Estimates from a network trained on simulations for known or invented materials (not calculations)

formula; symmetry; theory; absorption cross section per unit volume of a small sphere in water from 700 to 1350 nm [μm²/μm³]
YNi6Rh6; Immm; ML-r2SCAN; 3.18